Estimated by a model fitted to DFT

* polar orthorhombic HfO₂ (#29), diffusion of interstitial indium, 1+ charge state: ML-estimated DFT-r2SCAN migration barrier 1.66 eV
* 4H-SiC, carbon-zinc pair (C_Si–Zn_C): ML-predicted DFT-HSE06 complex binding energy (positive means attraction) for Fermi energy at the conduction band edge 1.47 eV
* diamond cubic Si (#227), palladium-chlorine pair (Pd_Si–Clᵢ): estimated DFT-HSE06 complex binding energy (positive means attraction) for Pd_Si× + Clᵢ• -> (Pd_Si–Clᵢ)• 0.98 eV